Rough figures, taken from calculations and perturbed at random.

For the Si–Y complex (Si(Hf)–Y(Hf)) in monoclinic hafnium(IV) oxide (No. 14), the (0/-) level relative to the valence band maximum at the approximate PBE0 level of theory is 1.85 eV.
The segregation energy at the most favorable site for the Mn impurity in Ru at T = 600 K, according to approximate r²SCAN, is about -0.25 eV.
In this work, the W_ad (unrelaxed) for monolayer HfSe2 on TaN(100) at the approximate r2SCAN+rVV10 level is about 1.55 J m-2.
The approximate HSE06 result for the ΔE (interstitial in Si bulk minus main interface site) of Cl as an interstitial at the interface of Si0.5Ge0.5 on Si(111) (1.95×10¹⁴ per cm²) (remark: the alloy is an ordered stand-in) is about 0.22 eV.
For the change in n-type Schottky barrier height of Ga for Si in plane 3 (site 1, with 2 Ge and 2 Si as neighbours) at a contact of amorphous Ti0.50(Si,Ge)0.50 on Si0.5Ge0.5, sample 10, approximate r2SCAN (VASP, relaxed) yields about 0.34 eV.
Evaluating the pairing energy for neutral pair from neutral constituents (isolated defects minus complex) for the Al–Ge complex (Al(Si)–Ge(Si)) in beta-trisilicon tetranitride with approximate HSE06 gives -0.16 eV.
According to approximate r²SCAN, the segregation energy at the most favorable site for the Ru impurity in Rh at T = 550 K equals -0.20 eV.
The approximate r2SCAN+rVV10 with HSE06 band edges functional places the valence-band edge of phosphorene above that of MoSe2 for the MoSe2/phosphorene vdW heterojunction (remark: this method failed a lab check: barrier for holes) at 0.48 eV.
Next is Tl substituting for Ge or Si at the Ge/Si(111) heterointerface (1.95·10¹⁴ at./cm²), where approximate HSE06 puts the impurity energy in bulk germanium relative to bulk silicon at -0.42 eV.
Result for S on O's site next to S on O's site in alpha-quartz SiO2 (P3221), approximate PBE0 level, (+/0) level relative to the valence band maximum: 2.22 eV.
As for trigonal CaSb2O6(10-12)/tetragonal ZnGeP2(100), the conduction-band edge of CaSb2O6 above that of ZnGeP2 with approximate r2SCAN+rVV10 with HSE06 band edges comes out at about -0.99 eV.
For the (5+/+) level relative to the valence band maximum for the C–Sn complex (C(O)–Sn(Ga)) in beta-gallium sesquioxide (remark: C_O–Sn_Ga(+5) may not be converged), the approximate PBE0 value is about 2.1 eV.
For the ΔG_seg at grain boundaries of the Zn impurity in Ru at T = 750 K, approximate r²SCAN yields about -0.19 eV.
